Rough figures, taken from calculations and perturbed at random

We ran approximate HSE06 hybrid DFT on a defect pair of iron at the gallium position and magnesium at the gallium position (Fe_Ga–Mg_Ga) in β-Ga2O3 (C2/m, monoclinic) and found that its (+/0) charge transition level above the VBM is 0.61 eV.

When an oxygen divacancy (V_O–V_O) in alpha-quartz SiO2 (P3221, trigonal) is calculated with approximate HSE06 hybrid DFT (remark: v_O–v_O(+2) may not be converged), the (2+/0) charge transition level above the VBM is 2.4 eV.

We ran approximate HSE06 hybrid DFT on a defect pair of indium at the hafnium position and niobium at the hafnium position (In_Hf–Nb_Hf) in baddeleyite-type HfO2 and found that its (+/0) charge transition level above the VBM is 0.26 eV.

When titanium at the aluminum position (Ti_Al) in sapphire (Al2O3) is calculated with approximate HSE06 hybrid DFT, the (0/-) charge transition level above the VBM is 6.76 eV.

We ran approximate HSE06 hybrid DFT on interstitial C next to interstitial H in 4H-SiC (P63mc) and found that its (0/-) charge transition level above the VBM is 2.64 eV.

We ran approximate HSE06 hybrid DFT on a defect pair of gallium at a substitutional site and selenium at a substitutional site (Ga_Si–Se_Si) in Si-I and found that its (+/0) charge transition level above the VBM is 1.48 eV.